formula	theory	remark	metal gate effective work function [eV]
Ir3Pd on amorphous Al2O3 with 2 O/nm² between them	ML-r²SCAN	a learned potential made the glass; this method failed a lab check	5.4
crystalline Pt3W on amorphous ZrO2	ML-r²SCAN	a learned potential made the glass; this method failed a lab check	4.7
ZrY on amorphous HfO2 with 4.5 O/nm² between them	ML-r²SCAN	a learned potential made the glass; this method failed a lab check	3.3
amorphous SiO2/Ti3Re interface	ML-r²SCAN	a learned potential made the glass; this method failed a lab check	3.7
amorphous ZrO2/Sn3Ru interface	ML-r²SCAN	a learned potential made the glass; this method failed a lab check	4.3
amorphous Al2O3/crystalline Ni3RuN4 interface	ML-r²SCAN	a learned potential made the glass; this method failed a lab check	4.3
amorphous HfO2/Rh3Zr interface	ML-r²SCAN	a learned potential made the glass; this method failed a lab check	4.3
amorphous Al2O3/crystalline AgTi interface	ML-r²SCAN	a learned potential made the glass; this method failed a lab check	3.8
Ru3Ni on amorphous ZrO2	ML-r²SCAN	a learned potential made the glass; this method failed a lab check	4.5
crystalline In3V on amorphous Al2O3	ML-r²SCAN	a learned potential made the glass; this method failed a lab check	4.0
amorphous ZrO2/Mo3Cd interface, interfacial oxygen 2 nm⁻²	ML-r²SCAN	a learned potential made the glass; this method failed a lab check	4.1
crystalline HfRe on amorphous HfO2 with 7 O/nm² between them	ML-r²SCAN	a learned potential made the glass; this method failed a lab check	3.8
amorphous HfSiO4/crystalline Hf interface	ML-r²SCAN	a learned potential made the glass; this method failed a lab check	3.9
amorphous Al2O3/ScW interface	ML-r²SCAN	a learned potential made the glass; this method failed a lab check	3.4
SbTi on amorphous SiO2	ML-r²SCAN	a learned potential made the glass; this method failed a lab check	4.3
amorphous HfO2/MgW interface	ML-r²SCAN	a learned potential made the glass; this method failed a lab check	3.3
PtGe on amorphous Al2O3	ML-r²SCAN	a learned potential made the glass; this method failed a lab check	4.6
Ba3Zr on amorphous Al2O3	ML-r²SCAN	a learned potential made the glass; this method failed a lab check	3.3
amorphous SiO2/Ir3Pb interface	ML-r²SCAN	a learned potential made the glass; this method failed a lab check	4.2
amorphous HfO2/Pb3Pt interface	ML-r²SCAN	a learned potential made the glass; this method failed a lab check	4.1
amorphous Al2O3/crystalline Cd3Al interface	ML-r²SCAN	a learned potential made the glass; this method failed a lab check	3.8
amorphous Al2O3/NiRh interface, interfacial oxygen 2 nm⁻²	ML-r²SCAN	a learned potential made the glass; this method failed a lab check	5.1
amorphous ZrO2/Rh3Nb interface	ML-r²SCAN	a learned potential made the glass; this method failed a lab check	4.5
amorphous HfSiO4/AuMo interface	ML-r²SCAN	a learned potential made the glass; this method failed a lab check	4.6